Zn0.5Mg0.5S0.625Se0.375/Al0.6875In0.3125P heterojunction, (001) orientation, at the in-plane lattice constant of Zn0.4375Cd0.5625S / ML-HSE06 with spin–orbit coupling (remark: this method failed a lab check) / electron barrier from the first layer into the second: -0.22 eV